These calculated values have been blurred a little, so none is exact

## 4H-SiC, C_Si-C_Si pair
approximate HSE06 results
transition level below conduction band (+2/+1): 3.27 eV

## wurtzite AlN, Sc_Al-N_i complex
approximate HSE06 results
CBM-referenced depth of ε(+2/+1): 4.56 eV

## rock-salt MgO, complex of B substituting for Mg and the Mg vacancy
approximate HSE06 results
+2/+1 thermodynamic level below the CBM: 6.51 eV

## wurtzite GaN [P63mc], complex of the N monovacancy and the Fe-on-Ga substitution at nearest-neighbour separation
approximate HSE06 results
0/-1 transition level relative to the CBM (downward): 0.42 eV